| Crystal | Space group | Method | Plasma energy ħω_p [eV] |
|---|---|---|---|
| CaPd2Cu3 | P6/mmm | ML-r2SCAN | 5.42 |
| Sr3Pt4B2 | C2/m | ML-r2SCAN | 3.38 |
| Ta2NbRh | Fm-3m | ML-r2SCAN | 3.89 |
| Mg5Al3 | P63/mcm | ML-r2SCAN | 5.32 |
| Ce8InTi2 | Immm | ML-r2SCAN | 2.00 |
| Nb2CuAg2Au | P21 | ML-r2SCAN | 4.49 |
| ScTa5N4 | C2/m | ML-r2SCAN | 3.79 |
| BaAuAl | Imm2 | ML-r2SCAN | 2.99 |
| La2CuAl6Si4 | R-3m | ML-r2SCAN | 3.68 |
| W3ReGa | P4/nmm | ML-r2SCAN | 3.98 |
| MgInCu8Ag8 | P-31m | ML-r2SCAN | 7.46 |
| Cu3Ir4Al2 | C2/m | ML-r2SCAN | 4.07 |
| TaFeB2 | Amm2 | ML-r2SCAN | 3.40 |
| EuPt2Ta2 | P4/nmm | ML-r2SCAN | 3.10 |
| Ti3NbFe4 | P4/mmm | ML-r2SCAN | 4.29 |
| ZrNiRhPd | Pmmm | ML-r2SCAN | 4.12 |
| SrFe2In2B | P4/mmm | ML-r2SCAN | 2.23 |
| ScTi2Ir5Pt | Pmma | ML-r2SCAN | 3.65 |
| TlInSb2 | I-42d | ML-r2SCAN+rVV10 | 0.62 |
| HfZr3Si2 | Fmm2 | ML-r2SCAN | 3.44 |
| V12Sn3As | Pmmm | ML-r2SCAN | 1.73 |
| Tc6CoGe6 | P6/mmm | ML-r2SCAN | 2.93 |
| Sr2CrPtZn6 | Fm-3m | ML-r2SCAN | 2.71 |
| Zr5Ga2Al | I4/mcm | ML-r2SCAN | 2.35 |
| V6AgGa | Pm-3 | ML-r2SCAN | 1.86 |
| MgTiPtZn | F-43m | ML-r2SCAN | 2.49 |
| TiPd4Pt3 | P-1 | ML-r2SCAN | 3.59 |
| Pd2Ag5Au4 | P2/m | ML-r2SCAN | 6.02 |
| WIrZn | Cmcm | ML-r2SCAN | 5.19 |
| LuReC2 | P63/mmc | ML-r2SCAN | 2.45 |
| Sc3Ir2PdGa3 | P-62m | ML-r2SCAN | 3.92 |
| Zr3Mn2Ni2GeRh | Fmmm | ML-r2SCAN | 2.24 |